Surrogate-model predictions

| compound | space group | case | theory | remark | result |
|---|---|---|---|---|---|
| 2H-MoS2 | P6_3/mmc | Fe_Mo–Li_Mo | ML-HSE06 | - | pairing energy (Fe_Mo^{0} + Li_Mo^{0} ⇌ (Fe_Mo–Li_Mo)^{0}, positive means attraction) 0.23 eV |
| 3C-SiC | F-43m | S on C's site next to interstitial Na | surrogate HSE06 | - | pairing energy (neutral defects, positive means attraction) -0.4 eV |
| α-GaN | - | Ba_Ga–Ca_Ga | ML-estimated HSE06 | - | pairing energy (neutral defects, positive means attraction) 0.88 eV |
| monoclinic HfO2 | P21/c | La on Hf's site next to interstitial N | estimated HSE06 | - | pairing energy (La_Hf^{-} + N_i^{3+} ⇌ (La_Hf–N_i)^{2+}, positive means attraction) 1.22 eV |
| Y2O3 (yttrium oxide) | Ia-3 | B interstitial migration, bixbyite, singly negative | ML-predicted HSE06 | - | migration barrier 1.93 eV |
| bixbyite In2O3 | Ia-3 | Zn on In's site next to a vacancy of O | surrogate HSE06 | - | pairing energy (Zn_In^{0} + Va_O^{2+} ⇌ (Zn_In–Va_O)^{2+}, positive means attraction) 0.85 eV |
| α-Al2O3 | - | In_Al–Mg_Al | ML-HSE06 | - | pairing energy (EF at the VBM, positive means attraction) 0.02 eV |
| BeO (beryllium oxide) | P6_3mc | vanadium interstitial migration, wurtzite, net charge 0 | ML-predicted r2SCAN | - | migration barrier 1.42 eV |
| α-quartz SiO2 | - | Al_Si–Be_Si | estimated HSE06 | - | pairing energy (Al_Si^{-} + Be_Si^{0} ⇌ (Al_Si–Be_Si)^{-}, positive means attraction) 0.84 eV |
| ordered Hf0.5Zr0.5O2 | Pc | Ti_Zr–F_i, alloy with ordered site occupancy | ML-predicted HSE06 | - | pairing energy (Ti_Zr^{0} + F_i^{+} ⇌ (Ti_Zr–F_i)^{+}, positive means attraction) 0.3 eV |
| Cu2O (copper oxide) | Pn-3m | Fe interstitial migration, cuprite, triply positive | surrogate r2SCAN | - | migration barrier 0.55 eV |
| zinc-blende Si0.5Ge0.5 | - | As_Si–Li_i, alloy with ordered site occupancy | ML-HSE06 | - | pairing energy (EF at midgap, positive means attraction) -0.35 eV |
| α-SnO | - | Va_O–Mn_i | estimated HSE06 | - | pairing energy (Va_O^{0} + Mn_i^{2+} ⇌ (Va_O–Mn_i)^{2+}, positive means attraction) 0.98 eV |
| diamond cubic Si | Fd-3m | Fe_Si–S_Si | surrogate HSE06 | shallow levels aren't counted | (+/0) thermodynamic transition level above the valence band edge 0.78 eV |
| cubic InP | F-43m | Ga_P–H_i | ML-HSE06 | - | pairing energy (Ga_P^{0} + H_i^{+} ⇌ (Ga_P–H_i)^{+}, positive means attraction) 0.83 eV |
| wurtzite AlN | P6_3mc | Al_N–Ge_Al | ML-predicted HSE06 | - | pairing energy (Al_N^{-} + Ge_Al^{+} ⇌ (Al_N–Ge_Al)^{0}, positive means attraction) 2.12 eV |
| diamond-cubic Ge | - | Sb_Ge–Cr_i | ML-estimated HSE06 | - | pairing energy (neutral defects, positive means attraction) 0.15 eV |
| CuAu-type In0.5Ga0.5As | - | C_In–Fe_In, alloy with ordered site occupancy | ML-HSE06 | shallow levels aren't counted | (+/0) thermodynamic transition level below the conduction band edge 0.47 eV |
| wurtzite ZnO | P63mc | In on Zn's site next to interstitial Na | ML-HSE06 | - | pairing energy (In_Zn^{+} + Na_i^{+} ⇌ (In_Zn–Na_i)^{2+}, positive means attraction) -0.48 eV |
| β-Si3N4 | P6_3/m | Zn_Si–Be_i | ML-predicted HSE06 | - | pairing energy (neutral defects, positive means attraction) 8.07 eV |
| InGaZnO4 (indium gallium zinc oxide) | P2/m | S_O–Si_Zn, alloy with ordered site occupancy | surrogate HSE06 | shallow levels aren't counted | (4+/2+) thermodynamic transition level below the conduction band edge 2.49 eV |
| SrTiO3 | I4/mcm | F migration by the interstitial mechanism, tetragonal, charge +1 | ML-predicted r2SCAN | - | migration barrier 1.72 eV |
| A-La2O3 | - | Ga_La–Y_La | ML-predicted HSE06 | - | pairing energy (EF at midgap, positive means attraction) 0.15 eV |
| GaSb (gallium antimonide) | F-43m | Ni interstitial migration, zinc-blende, doubly positive | surrogate r2SCAN | - | migration barrier 0.55 eV |